Estimated by a model fitted to DFT

P on Hf's site next to P on O's site in monoclinic HfO2 in P21/c was studied in surrogate HSE06, where its binding energy of the neutral pair equals 4.12 eV.